Machine-learning estimates, not calculations

R-3m B6As(10-11) on Pn-3m Cu2O(110) by ML-r²SCAN+rVV10 => work per unit area to separate the interface into two free surfaces 1.62 J/m2